Rough figures, taken from calculations and perturbed at random

{"formula": "Si", "sg": "Fd-3m", "case": "diffusion of interstitial vanadium, diamond-cubic, q = +2, unpaired electrons: 3", "xc": "approximate r2SCAN", "barrier to long-range migration in three dimensions [eV]": 1.69}
{"formula": "SnO2", "sg": "P42/mnm", "case": "Br migration by the interstitial mechanism, rutile, charge +1", "xc": "approximate HSE06", "migration energy barrier along the [0 0 1] direction [eV]": 0.03}
{"formula": "CaF2", "sg": "Fm-3m", "case": "P migration by the interstitial mechanism, fluorite-type, charge +5", "xc": "approximate HSE06", "remark": "7 of the search's elastic bands or relaxations gave no result, which could hide a lower path; In r2SCAN a form with the displaced host atom further from the guest, or the host further rearranged, lies up to 0.1 eV below the lowest compact form; In r2SCAN the search met a form with two or more host atoms on other elements' sites, 2.6 eV under the path's top", "barrier to long-range migration in three dimensions [eV]": 3.17}
{"formula": "BN", "sg": "F-43m", "case": "In migration by the interstitial mechanism, zinc-blende, charge +1", "xc": "approximate HSE06", "barrier to long-range migration in three dimensions [eV]": 6.63}